Rough figures, taken from calculations and perturbed at random.

Approximate HSE06 | the complex formed by Sc on the Hf site and Sc on the Hf site in ferroelectric orthorhombic hafnium(IV) oxide | association energy (energy released on pairing) for neutral defects | 0.8 eV
The approximate HSE06 metastable (2+/1+) defect level above the top of the valence band for a vacant S site in zinc-blende ZnS is 1.8 eV.
The approximate r²SCAN value of the metastable (1-/2-) defect level above the top of the valence band for the complex formed by W on the Hf site and Zr on the Hf site in monoclinic hafnium(IV) oxide is 4.38 eV.
For the Schottky barrier height for electrons for ScSi on top of InGaP2(110) (remark: this method failed a lab check: a barrier's change between two contacts on one III–V crystal; this method failed a lab check: a barrier's change between two nitrides or other such compounds on Si or Ge), the approximate r²SCAN with HSE06 band edges value is 0.5 eV.
The predicted valence band lineup (Zn0.1875Cd0.8125S measured from Ge) for Zn0.1875Cd0.8125S/Ge on Ge(110), using approximate HSE06 with spin–orbit coupling, is -1.96 eV.
Checked the approximate HSE06 solute energy difference (germanium interior minus silicon interior) for an interfacial N_Ge or N_Si defect in the Ge/Si(110) heterostructure (1.59 × 10¹⁴ atoms per square centimeter) (remark: another sort of site lies lower) and got 0.5 eV.
For reference, the approximate r²SCAN upper-bound migration energy Em parallel to the (2 0 -1) plane for interstitial Pt (Pt(i)) diffusion in β-gallium sesquioxide (net charge 0) is 2.57 eV.
Approximate r²SCAN | P replacing Sb at the interface between InAs and the GaSb(001) substrate (1.33 × 10¹⁴ atoms per square centimeter) | energy of segregation to the interface from within GaSb | about -0.14 eV
Evaluating the association energy (energy released on pairing) for S(P)^1+ + Se(P)^1+ → (S(P)-Se(P))^2+ for S on P's site next to Se on P's site in zinc-blende InP (F-43m) with approximate HSE06 gives -0.6 eV.
Turning to the Sn-for-Si substitution in layer 3 of a-Ti0.50(Si,Ge)0.50/Si0.5Ge0.5 interface sample 13 (site 1, NN: 1 Ge + 3 Si), the approximate r²SCAN (Ansatz, on VASP's structure, spin orbit: False) change in n-type Schottky barrier height amounts to 0.1 eV.
Approximate HSE06 | B on Ge's site next to a vacancy of Ge in diamond-cubic Ge (Fd-3m) | association energy (energy released on pairing) for B(Ge)^1- + Va(Ge)^2- → (B(Ge)-Va(Ge))^3- | about -0.42 eV
With exchange and correlation described by approximate HSE06, the energy of segregation to the interface from within GaAs for beryllium substituted for gallium or indium at the interface between In0.5Ga0.5P and the GaAs(001) substrate (1.56 × 10¹⁴ atoms per square centimeter) is 0.02 eV.
Turning to the complex formed by F on the O site and Y on the Zr site in ordered Hf0.5Zr0.5O2 (Pc, long-range-ordered alloy), the approximate r²SCAN association energy (energy released on pairing) for F(O)^1+ + Y(Zr)^1- → (F(O)-Y(Zr))^0 amounts to about 0.15 eV.
Using approximate HSE06 with spin–orbit coupling, we find that the valence band lineup (Zn0.25Cd0.75S measured from ZnS0.75Se0.25) for the Zn0.25Cd0.75S–ZnS0.75Se0.25 heterointerface (substrate: GaAs(001)) is about -0.2 eV.
With approximate r²SCAN+rVV10 with HSE06 band edges, the valence band lineup (TcP3 measured from SrCaSi) for Pnma TcP3(100) on Pnma SrCaSi(100) is -0.22 eV.
